Estimates, from a fitted model

Columns: ML-estimated incompressibility [GPa]; ML-estimated volume per atom [Å³]; ML-estimated thermal conductivity λ [W m⁻¹ K⁻¹]
Cs3P | 14 43 0.492
Cd0.94Be0.06Te | 43 33 2.44
Mo3Ga2C | 200 13.7 10.9
PtDySb2 | 100 23 11.4
Ta0.7Mo0.3C | 340 10.8 28.6
Ce5GaSi2Pt2 | 76 25 1.46
Co6HfPt5 | 230 13.6 30.5
IrBa2Se4 (#142) | 52 28 1.09